Ti4Zr8Sb6P3C3 (space group P-3m1) by ML-DFT (r2SCAN) -> ρλ along the worst axis 46.0 ×10⁻¹⁶ Ω m²
calcium aluminum boride (CaAlB14) (space group Imma) by ML-DFT (r2SCAN) -> ρλ along the worst axis 68 ×10⁻¹⁶ Ω m²
intermetallic In5Sn (space group C2) by ML-DFT (r2SCAN) -> ρλ along the worst axis 10.3 ×10⁻¹⁶ Ω m²
HfZrNbPd (space group P4mm) by ML-DFT (r2SCAN) -> ρλ along the worst axis 13.2 ×10⁻¹⁶ Ω m²
Au2In4ZnMnLa2 (space group P-1) by ML-DFT (r2SCAN) -> ρλ along the worst axis 36.6 ×10⁻¹⁶ Ω m²
intermetallic Y13Zn2Cr6Ni27 (space group P21) by ML-DFT (r2SCAN) -> ρλ along the worst axis 56 ×10⁻¹⁶ Ω m²
lanthanum platinum silicide (LaPtSi3) (space group P2/m) by ML-DFT (r2SCAN) -> ρλ along the worst axis 54 ×10⁻¹⁶ Ω m²
Ag3SiTe4 (space group I-42m) by ML-r2SCAN+rVV10 -> ρλ along the worst axis 29.5 ×10⁻¹⁶ Ω m²
TiZrCS (space group P63mc) by ML-DFT (r2SCAN) -> ρλ along the worst axis 43.5 ×10⁻¹⁶ Ω m²
In3CoAl3Si2 (space group P-62m) by ML-DFT (r2SCAN) -> ρλ along the worst axis 28.5 ×10⁻¹⁶ Ω m²
cobalt tin germanide (CoSn2Ge) (space group Cmce) by ML-DFT (r2SCAN) -> ρλ along the worst axis 38.1 ×10⁻¹⁶ Ω m²
titanium tungsten selenide (Ti4WSe4) (space group I4/m) by ML-DFT (r2SCAN) -> ρλ along the worst axis 46.5 ×10⁻¹⁶ Ω m²
intermetallic Mn8IrGa2 (space group C2/m) by ML-DFT (r2SCAN) -> ρλ along the worst axis 33.6 ×10⁻¹⁶ Ω m²
intermetallic Hf3RhZn2 (space group P4/mmm) by ML-DFT (r2SCAN) -> ρλ along the worst axis 27.6 ×10⁻¹⁶ Ω m²
Y2PrLa3Ba6Se12 (space group P-31m) by ML-r2SCAN+rVV10 -> ρλ along the worst axis 33.1 ×10⁻¹⁶ Ω m²
intermetallic Sc2Cu3Ga5 (space group Cmc21) by ML-DFT (r2SCAN) -> ρλ along the worst axis 57 ×10⁻¹⁶ Ω m²